| Crystal | Space group | Theory | Remark | Minimum lattice thermal conductivity κ_min [W/(m·K)] |
|---|---|---|---|---|
| silver magnesium sulfide AgMgS2 | No. 123 | ML-r2SCAN | probably metallic, and in good metals electrons carry most of the heat | 0.94 |
| K2NaSi6N9 | No. 176 | ML-r2SCAN | - | 2.33 |
| Mn-Fe-Pt compound Mn3Fe2Pt3 | No. 71 | ML-r2SCAN | probably metallic, and in good metals electrons carry most of the heat | 0.88 |
| Sr-In-Mn compound SrIn5Mn2 | No. 71 | ML-r2SCAN | probably metallic, and in good metals electrons carry most of the heat | 0.480 |